1. a-Al-Sn-Si-In-O (cation ratio Al:Sn:Si:In = 42:34:17:7): ML-DFT-r2SCAN (remark: a learned potential made the glass) static k value 10.3
2. Sc$_5$C$_3$N(001) [Cmcm, No. 63]: ML-DFT-r2SCAN specific surface energy 1.58 J m-2
3. CuAg [P4/mmm], (101) surface: ML-DFT-r2SCAN r²SCAN ΔE$_{ads}$(N) 1.72 eV
4. single-layer WSi$_2$N$_4$ in contact with Fe(110): ML-r2SCAN+rVV10 work of adhesion W$_{adh}$ for rigid separation 0.44 J m-2
5. P21/c Ag2SiS3(10-1) on R-3 NaBiO3(0001): ML-r2SCAN+rVV10 with HSE06 band edges barrier height for holes going from Ag$_2$SiS$_3$ to NaBiO$_3$ 1.66 eV
6. luzonite-type Ga$_3$InN$_4$: ML-DFT-r2SCAN (remark: without LO-TO splitting) highest Γ-point phonon frequency 657 cm⁻¹
7. Fd$\bar{3}$m Si(110) with a Fm$\bar{3}$m Rb$_2$Te(110) overlayer, fit 2: ML-r2SCAN+rVV10 with HSE06 band edges barrier height for holes going from Rb$_2$Te to Si -1.39 eV
8. Sc$_5$Ti$_2$CoGe$_6$Rh$_3$ [Cmcm, No. 63]: ML-DFT-r2SCAN G 70 GPa
9. amorphous B0.8Ho0.2O1.5 on GaN: ML-r2SCAN with hybrid band edges (remark: a learned potential made the glass; this method failed a lab check; 4f levels left out) barrier height for electrons going from GaN to B$_{0.8}$Ho$_{0.2}$O$_{1.5}$ 3.80 eV
10. C [Fd-3m], Rh on C's site: ML-DFT-r2SCAN (remark: further charges may be stable) transition level ε(+1/0) measured from the VBM 1.33 eV
11. Pm$\bar{3}$m NdHg(100) on an I4$_1$/amd ZrSiO$_4$(110) substrate: ML-r2SCAN+rVV10 with HSE06 band edges (remark: this method failed a lab check; 4f levels left out) n-type SBH 1.09 eV
12. amorphous zirconium-silicon alloy (66 at.% Zr and 34 at.% Si, 2.285 g/cc): ML-r2SCAN+rVV10 (remark: a learned potential made the glass) per-atom formation energy -0.49 eV per atom
13. Sc$_2$SbAs$_3$S$_9$ [P6$_3$, No. 173]: ML-r2SCAN+rVV10 CBM effective mass 1.51 m_0
14. N1 Nb2 Tl1 [P63, #173]: ML-DFT-r2SCAN Drude plasma energy ħΩ_p 4.14 eV
15. amorphous Al45Hf46W9 oxide: ML-r2SCAN with HSE06's shift (remark: a learned potential made the glass; this method failed a lab check) predicted optical band gap (Tauc) 4.36 eV
16. junction between AlSb and AlGaSb (Al content 87.5%), pseudomorphic on InAs(001): ML-HSE06 + spin-orbit coupling (remark: this method failed a lab check) barrier height for electrons going from AlSb to Al$_{0.875}$Ga$_{0.125}$Sb 0.01 eV
17. Ta$_3$NbCo$_2$ [Fmm2, No. 42]: ML-DFT-r2SCAN bulk elastic modulus 230 GPa
18. amorphous germanium-arsenic-selenium (24 at.% Ge, 36 at.% As and 40 at.% Se): an ML model of a learned potential mass density 4.40 g/cc
19. Zr$_9$Sc$_4$Ni$_5$Bi$_6$P$_2$(10$\bar{1}$7) [R$\bar{3}$m, No. 166]: ML-DFT-r2SCAN WF 3.72 eV
20. La$_2$Al$_2$Ni$_3$Sn$_3$O$_{15}$ [P$\bar{1}$, No. 2]: ML-DFT-HSE06 optical permittivity ε$_{opt}$ 3.93
21. V$_2$GeAs(11$\bar{2}$3) [P$\bar{6}$m2, No. 187]: ML-DFT-r2SCAN specific surface energy 1.59 J m-2
22. a-Zr-In-Hf-Sn-O (cation ratio Zr:In:Hf:Sn = 43:26:20:11): ML-r2SCAN+rVV10 (remark: a learned potential made the glass) modulus of elasticity in tension 129 GPa
23. amorphous W63Mo37 oxide: ML-DFT-r2SCAN (remark: a learned potential made the glass) static k value 11.9
24. Fd$\bar{3}$m La$_2$Sn$_2$O$_7$(100) with a P$\bar{4}$m2 HgCdTe$_2$(100) [zincblende (110)] overlayer: ML-r2SCAN+rVV10 with HSE06 band edges barrier height for holes going from HgCdTe$_2$ to La$_2$Sn$_2$O$_7$ 2.22 eV
25. RuV$_3$O$_9$ [C2/c, No. 15]: ML-r2SCAN+U (remark: without LO-TO splitting) highest Γ-point phonon frequency 983 cm⁻¹
26. Zr$_2$Pt$_9$Se$_{16}$ [P$\bar{1}$, No. 2]: ML-DFT-PBEsol predicted energy gap 0.00 eV
27. Na$_7$Ga [P4/nmm, No. 129]: ML-DFT-r2SCAN enthalpy of formation -0.03 eV per atom
28. Pb(111)/TaN(001) (rock salt structure): ML-r2SCAN+rVV10 (remark: this method failed a lab check) separation work 1.30 J m-2
29. LiMg2InS4 [Pmn21], temperature: 300: ML-r2SCAN+rVV10 r2SCAN-BTE orientationally averaged lattice thermal conductivity at 300 K in the isotopically pure limit 9.3 W m⁻¹ K⁻¹
30. Rh(Pd) alloy at 700 K: ML-DFT-r2SCAN ΔG$_{seg}$ at grain boundaries -0.24 eV
31. a-Al$_{21.3}$Si$_{14.3}$B$_{7.8}$O$_{24.9}$N$_{31.7}$: ML-r2SCAN with HSE06's shift (remark: a learned potential made the glass; this method failed a lab check) predicted optical band gap (Tauc) 4.84 eV
32. amorphous N39Ba31Zr30 oxide: ML-r2SCAN+rVV10 (remark: a learned potential made the glass) mass density 4.79 g/cc